Estimated by a model fitted to DFT

formula & method & remark & work of separation [J m-2] \\
\hline
tetragonal V$_{8}$N (100)/cubic BaSnO$_{3}$ (110) interface & surrogate r2SCAN+rVV10 & this method failed a lab check: work of separation & 4.1 \\
cubic LaSn$_{3}$ (110)/hexagonal MgB$_{2}$ (10$\bar{1}$1) interface & surrogate r2SCAN+rVV10 & - & 1.6 \\
tetragonal YSi$_{2}$ (001)/cubic CdSe (100) interface & surrogate r2SCAN+rVV10 & this method failed a lab check: work of separation & 1 \\
tetragonal Pt$_{2}$Si (100)/rhombohedral CaPtF$_{6}$ (01$\bar{1}$2) interface & surrogate r2SCAN+rVV10 & this method failed a lab check: work of separation & 0.7 \\
cubic ThN (100)/orthorhombic ZrSi$_{2}$ (001) interface & surrogate r2SCAN+rVV10 & - & 2 \\
monoclinic Te$_{2}$O$_{5}$ (001)/orthorhombic Mg$_{2}$SiO$_{4}$ (010) interface & surrogate r2SCAN+rVV10 & - & 1 \\
Y (0001) deposited on Ti$_{2}$N (110) & surrogate r2SCAN+rVV10 & this method has passed no lab check, and failed one on pairs that react & 2.6 \\
Nb(110) on Si-ended Mo3Si(110) (A15 structure) & surrogate r2SCAN+rVV10 & this method has passed no lab check, and failed one on pairs that react & 4.1 \\
hexagonal PtSn (10$\bar{1}$0)/hexagonal Zr$_{5}$Si$_{3}$ (10$\bar{1}$0) interface & surrogate r2SCAN+rVV10 & - & 3 \\
Sc (0001) deposited on Al-terminated Nb$_{2}$AlC (0001) & surrogate r2SCAN+rVV10 & this method has passed no lab check, and failed one on pairs that react & 3.3 \\
P6/mmm ThNi2(0001) on P4mm PbTiO3(100) & surrogate r2SCAN+rVV10 & this method failed a lab check: work of separation & 2.5 \\
Im-3m Fe(100) on Fdd2 Ag2O3(010) & surrogate r2SCAN+rVV10 & this method failed a lab check: work of separation & 6 \\
R3m InSe(0001) on I-42d CdGeAs2(110) & surrogate r2SCAN+rVV10 & - & 0.2 \\
Pm-3n Mo3Si(100) on R3m Sb2TeSe2(0001) & surrogate r2SCAN+rVV10 & this method failed a lab check: work of separation & 2.3 \\
Fm-3m TaN(100) on Pnma BaCl2(100) & surrogate r2SCAN+rVV10 & this method failed a lab check: work of separation & 0.6 \\
hexagonal TiB$_{2}$ (0001)/cubic LiCl (100) interface & surrogate r2SCAN+rVV10 & this method failed a lab check: work of separation & 0.9 \\
P63/mmc Ho(0001) on R-3m KLaO2(0001) & surrogate r2SCAN+rVV10 & this method failed a lab check: work of separation & 0.6 \\
cubic BaZrO$_{3}$ (110)/cubic Li$_{2}$O (111) interface & surrogate r2SCAN+rVV10 & - & 0.5 \\
P63/mmc Ru(10-11) on Pm-3m Pd3Sn(110) & surrogate r2SCAN+rVV10 & - & 3.8 \\
cubic Pd$_{3}$Sn (100)/hexagonal Zr (0001) interface & surrogate r2SCAN+rVV10 & - & 4.9 \\
tetragonal Mo$_{5}$Ge$_{3}$ (110)/orthorhombic Cu$_{2}$SnTe$_{3}$ (010) interface & surrogate r2SCAN+rVV10 & - & 2 \\
Pm-3m TmIn3(110) on P63/mmc Zn(0001) & surrogate r2SCAN+rVV10 & - & 1.6 \\
rhombohedral Ti$_{8}$C$_{5}$ (01$\bar{1}$2)/cubic CdSe (100) interface & surrogate r2SCAN+rVV10 & this method failed a lab check: work of separation & 2.3 \\
cubic Ag (100)/rhombohedral NaErS$_{2}$ (0001) interface & surrogate r2SCAN+rVV10 & this method failed a lab check: work of separation & 0.4 \\